Learned estimates of DFT results.

Calculations on Sr₄As₂O [R3̄] with ML-r²SCAN+rVV10 yield a shear elastic modulus of 25 GPa. Calculations on PdPtSrSb [F4̄3m] with ML-DFT (r2SCAN) yield an estimated bandgap energy of 0.0 eV. With ML-r²SCAN+rVV10 with HSE06 band edges, we obtain for YB₁₂ (110) on RbTmO₂ (0001) (remark: this method failed a lab check; 4f levels left out) an n-type Schottky barrier of 4.4 eV. Calculations on ScAsSe₃ [R3m] with ML-DFT (r2SCAN) (remark: without LO-TO splitting) yield a highest Γ-point phonon frequency of 280 cm^-1. With an ML model of a learned potential, we obtain for amorphous Si52Al41Ta7 oxynitride with 17% N a mass density of 3.1 g/cm³. Calculations on Al₂BiP [I4̄2d] with ML-r²SCAN+rVV10 yield a shear elastic modulus of 38 GPa. With ML-DFT (r2SCAN), we obtain for ScCuGe₂ [P4/nmm] (remark: without LO-TO splitting) a highest Γ-point phonon frequency of 256 cm^-1. With ML-DFT (r2SCAN), we obtain for ordered CaMg₀.₅Zn₁.₅In₂ [P4̄m2] a plasma frequency ωp of 5.6 eV. With ML-DD-RSH-CAM, we obtain for an O vacancy defect (Vac_O) in scheelite-type KReO₄ (remark: further charges may be stable) an E(+1/0) - E_VBM of 4.6 eV. With ML-r²SCAN+rVV10 with HSE06 band edges, we obtain for Mg (0001) on trigonal SiO₂ (101̄0), coincidence cell 3 (remark: this method failed a lab check) an n-type Schottky barrier of 2.6 eV. Calculations on HfN (100) on Cu₂SiSe₃ (010) with ML-r²SCAN+rVV10 with HSE06 band edges (remark: this method failed a lab check) yield an n-type Schottky barrier of 0.7 eV. With ML-r²SCAN+rVV10, we obtain for matlockite-type BaHBr (remark: without LO-TO splitting) a highest Γ-point phonon frequency of 898 cm^-1. With ML-r²SCAN+rVV10, we obtain for NiSi (001) on SiC (110) (F4̄3m) (remark: this method failed a lab check) a work of interfacial separation of 3.0 J m-2. Calculations on Al8Ir2Pd4W11 [P-1] with ML-DFT (r2SCAN) yield an estimated bandgap energy of 0.0 eV. Calculations on a (1 0 0) slab of KBi₂TaO₆ [Pa3̄] with ML-DFT (r2SCAN) yield an E_surf of 0.6 J m-2. With ML-r²SCAN with HSE06 band edges, we obtain for ZnO (0001) contacted by Re (remark: this method failed a lab check) an n-type Schottky barrier of -0.2 eV.